These calculated values have been blurred a little, so none is exact

{"compound": "bixbyite diindium trioxide", "system": "germanium substituting for indium next to germanium substituting for indium", "method": "approximate HSE06", "binding energy (positive if they attract) (between neutral defects) [eV]": -0.45}